Rough figures, taken from calculations and perturbed at random

We ran approximate HSE06 on a missing beryllium atom next to a hydrogen interstitial in wurtzite BeO and found that its -1/-3 thermodynamic level (from VBM) is 7.6 eV.